Estimates, from a fitted model

Each compound, then its ML-estimated highest phonon frequency [cm⁻¹]
Cs2IrO3 | 681
CuErO3 | 667
Ho2O31P10Yb2 | 1314
Cd2Na2Pt | 193
Ag2BaS4Te | 347
ClErO3Te | 733
BrKMg2N2 | 875
CaFe2O6Os | 711
silver(I) hexafluoroarsenate (AgAsF6) | 700
BaHgTe2 | 150
Al4Fe2O9 | 820
O4Rb2SiZn | 957
CoI2.9Br0.1 | 226
InNi2O6P | 1018
O5Y2Zn2 | 654
CuS5Se | 483
CaMnO8V2 | 901
MgMn7S12 | 388
Ca4Cd2Sn3 | 209
GaMg2O6Sb | 737
CuIn3S2 | 266
DyFeSe3 | 242
Ba3Fe2O13Sn2W | 824
TbCrTeO6 | 737
Cl12H12KN3Re2 | 2202
Be3Ge3Sb8Zn3 | 450
LiAsC2 | 1552
BaGe3O9Si | 1017
AuI3 (P21/c) | 184
Ge3O9SnSr | 920
Ca2LiIO6 (P21/c) | 739
Li5DyP2O9 | 1101